Calculated results with some random noise added

compound, system, functional, remark, binding energy (positive if they attract) (Fermi level at the conduction band's bottom) [eV]
m-HfO2, first-neighbour pair formed by one Ca atom in place of a host Hf atom and Si at a site normally held by Hf, approximate HSE06, some electrons of Ca_Hf–Si_Hf(-4) may be the host's own; Ca_Hf–Si_Hf(-4) may not be converged; some electrons of Si_Hf(-2) may be the host's own, -0.31